Values estimated by a neural network for possibly hypothetical materials (not simulated directly):

crystal	theory	remark	formation energy [eV per atom]
amorphous Ge18Sb17Se65 (at.%)	ML-r2SCAN+rVV10	a learned potential made the glass	-0.2